Machine-learning estimates, not calculations

At the ML-predicted HSE level, P on Zn's site next to interstitial Cr in wurtzite ZnO (P63mc) shows a pairing energy for P(Zn)⁺ + Cr(i)²⁺ -> (P(Zn)–Cr(i))³⁺ (energy released on pairing) of 0.28 eV.
According to surrogate HSE, the Be(Hf)–Li(i) pair in m-HfO2 has a pairing energy for Be(Hf)⁰ + Li(i)⁺ -> (Be(Hf)–Li(i))⁺ (energy released on pairing) of 1.31 eV.
According to ML-estimated HSE, the Cu(i)–Ni(i) pair in Si has a pairing energy for Cu(i)⁺ + Ni(i)⁰ -> (Cu(i)–Ni(i))⁺ (energy released on pairing) of 0.12 eV.
According to ML-predicted HSE, the Ga(Ge)–Zn(Ge) pair in Ge has a pairing energy for neutral pair from neutral constituents (energy released on pairing) of -0.11 eV.